formula  space group  theory  small-sphere absorption in water over the 700–1350 nm range [μm²/μm³]
FeMnSe4  P-1  ML-r2SCAN  5.8
Ni2Rh6Ru  C2/m  ML-r2SCAN  1.5
Ca2Rh2Si  C2/c  ML-r2SCAN  6.2
Cu2La2Sr  C2/c  ML-r2SCAN  5.3
Na4O4Pd  I4/m  ML-r2SCAN  11
AcFe3Ni20Sb5  P21/c  ML-r2SCAN  4.2
MoN2Sc  R-3m  ML-r2SCAN  4.8
Ru2SiTi  P4/mmm  ML-r2SCAN  1.9
KPt  Pm-3m  ML-r2SCAN  6.7
Ag4Au3Ti2  P-1  ML-r2SCAN  4.7
AgBi2SbS4  P2/m  ML-r²SCAN+rVV10  6.3
NiTa2Zn3  P63/mmc  ML-r2SCAN  5.0
Au3Ba2MgTl4  P-4m2  ML-r2SCAN  6.2
BaCaLa4V4  C2/m  ML-r2SCAN  5.0
ZrMn3Pd12  P4/mmm  ML-r2SCAN  5.4
As3Ca2MgPd4  P-4m2  ML-r2SCAN  7.8
Sb13V  C2/m  ML-r2SCAN  2.4
As2Ge2Se3Y4  P2/m  ML-r2SCAN  6.2
Mo5Ti  Cmmm  ML-r2SCAN  3.5
Co6Ge6U  P6/mmm  ML-r2SCAN  4.8
Cu6Ga5La3Mo3W  Cmm2  ML-r2SCAN  4.1
Ni2PtZr  Ama2  ML-r2SCAN  2.7
AgAl3Mn4Ti3Zn3  P3m1  ML-r2SCAN  5.0
B4LiV3  P2221  ML-r2SCAN  5.2